Estimates, from a fitted model

Columns: ML-estimated Debye temperature Θ_D [kelvin]; ML-estimated volume per atom V₀ [Å³]; ML-estimated linear thermal expansion coefficient [10⁻⁶/K]; ML-estimated Young's modulus [GPa]
HoB2Ir, 397 12.52 8.6 260
FeCrF6, 414 12.37 20.0 76
Ru2.82Rh0.18Si, 404 13.23 9.4 280
MgNiSb, 349 18.48 14.5 110
MnInCo2, 307 13.56 13.2 170
NiGeAs2, 295 17.71 11.6 120
TaCdSe2, 180 22.2 12.2 67
Li2Sc3Tl, 284 21.3 17.5 64
YSi2Ir3, 385 15.70 7.5 290
PrIr2As2, 265 18.02 11.4 160
La0.9Lu0.1As, 264 28.3 11.1 100
Al3Sc0.6Y0.4, 539 18.18 15.4 150
EuNi5Sn, 279 14.79 12.6 130
AgCd1.51Sn0.49O4, 316 12.81 10.5 110
In0.8Sn0.2, 115 26.4 28.3 18
Fe(NCO)2, 354 13.02 12.4 52